Estimated by a model fitted to DFT

| Formula | Symmetry | Case | Functional | Remark | Result |
|---|---|---|---|---|---|
| monoclinic HfO2 | - | Al on Hf's site next to As on O's site | ML-estimated HSE06 | shallow levels aren't counted | +2/0 thermodynamic level (from VBM) 2.77 eV |
| h-BN | P63/mmc | Br on N's site next to Si on B's site | ML-predicted HSE06 | shallow levels aren't counted | thermodynamic 0/-1 level above the valence band 4.59 eV |
| molybdenite (MoS2) | P63/mmc | Ba_Mo substitutional defect with an extra Cr atom between lattice sites as its nearest neighbour | ML-estimated HSE06 | shallow levels aren't counted | +1/0 level, VBM-referenced 0.13 eV |
| β-Si3N4 | - | Y_Si-Fe_i pair | ML-HSE06 | shallow levels aren't counted | location of ε(-1/-3) above the valence band edge 5.74 eV |
| zircon-type HfSiO4 | - | 1NN complex of one Be atom in an interstitial position with a single Ge atom replacing Si | ML-predicted HSE06 | shallow levels aren't counted | transition level for +2/0 relative to the VBM 4.32 eV |
| wurtzite AlN | - | 1NN complex of As occupying one Al site with the Sc_Al substitutional defect | estimated HSE06 | shallow levels aren't counted | (+2/+1) level measured from the valence band maximum 3.06 eV |
| HfZrO4 | Pc | C_O-Ta_Zr complex, an ordered alloy | ML-estimated HSE06 | shallow levels aren't counted | E(-3/-5) − E_VBM 5.56 eV |
| diamond cubic Si | Fd-3m | Ag_Si-In_Si pair | ML-HSE06 | shallow levels aren't counted | transition level above valence band (+1/0) 0.17 eV |
| zinc-blende GaAs | - | Sb on the Ga sublattice in the first coordination shell of the Cu_Ga substitutional defect | ML-estimated HSE06 | shallow levels aren't counted | E(+1/0) − E_VBM 0.06 eV |
| alpha-quartz GeO2 | P3121 | nearest-neighbor pair of a fluorine atom at an interstitial site and a nitrogen atom occupying an oxygen site | ML-predicted HSE06 | shallow levels aren't counted | thermodynamic +1/0 level above the valence band 2.16 eV |
| 4H-SiC | - | Cl_C-N_C complex | surrogate HSE06 | shallow levels aren't counted | +1/0 ionization level above the VBM 2.3 eV |
| hexagonal La2O3 | - | C on La's site next to interstitial Be | surrogate HSE06 | shallow levels aren't counted | position of the -3/-5 level above the VBM 4.71 eV |
| InGaZnO4 | P2/m | K on Ga's site next to Lu on Zn's site, an ordered alloy | ML-estimated HSE06 | shallow levels aren't counted | transition level above valence band (+2/+1) 0.07 eV |
| germanium | - | interstitial Be atom directly beside Au on the Ge sublattice | estimated HSE06 | shallow levels aren't counted | transition level for 0/-1 relative to the VBM 0.38 eV |
| monoclinic ZrO2 | P21/c | Mo at a site normally held by Zr in the first coordination shell of one Hf atom in place of a host Zr atom | ML-estimated HSE06 | shallow levels aren't counted | transition level above valence band (+1/0) 3.25 eV |
| wurtzite ZnO | - | one Cu atom in an interstitial position with an extra Mn atom between lattice sites as its nearest neighbour | ML-HSE06 | shallow levels aren't counted | transition level for +4/+3 relative to the VBM 0.35 eV |